Surrogate-model predictions

Crystal, Space group, Case, Method, Remark, Result
alpha-GaN, -, Mn_Ga substitution next to interstitial O, surrogate HSE06, -, pair binding energy at total charge +1 0.87 eV
bixbyite In2O3, Ia-3, vacancy of In next to interstitial O, ML-HSE06, shallow levels aren't counted, +1/0 level below the conduction band minimum 1.08 eV
rhombohedral LaAlO3, -, Be on La's site next to a vacancy of Al, ML-HSE06, -, binding energy in the neutral charge state 1.19 eV
h-BN, P63/mmc, Na on B's site next to a vacancy of B, ML-HSE06, -, stabilization energy of the pair in Na_B(-1) + v_B(-1) → Na_B–v_B(-2) 2.97 eV
diamond-cubic Ge, Fd-3m, Pd on Ge's site next to Si on Ge's site, ML-estimated HSE06, -, binding energy with the Fermi level at the conduction band's bottom -0.07 eV
zinc-blende InP, F-43m, Ba_In-Zr_In complex, ML-estimated HSE06, -, charge-neutral pair binding energy 1.46 eV
rock-salt MgO, -, one Ni atom in an interstitial position in the first coordination shell of interstitial Co, ML-estimated HSE06, shallow levels aren't counted, +5/+4 thermodynamic level below the CBM 6.18 eV
monoclinic ZrO2, P21/c, Fe on Zr's site next to a vacancy of Zr, ML-predicted HSE06, -, binding energy for E_F pinned at the host's own trapped hole's level 0.38 eV